ReTa2 (No. 12)
functional: ML-r²SCAN
heat of formation: -0.30 eV atom⁻¹

HfTe2(0001) (P-3m1)/CdZnTe2(100) (P-4m2) [zincblende (110)] interface
functional: ML-r2SCAN+rVV10 with HSE06 band edges
remark: this method failed a lab check
electron Schottky barrier: 1.06 eV

MoSc6O12 (No. 148), point defect V_O, Δμ at the growth limit of lowest defect ΔH_f
functional: ML-r2SCAN with HSE06 band edges
remark: further charges may be stable
formation energy ΔE_f with the Fermi level at the center of the bandgap: -0.45 eV

Ga2AgCa8 (No. 12), (1 1 3)-oriented surface
functional: ML-r²SCAN
vacuum work function: 2.92 eV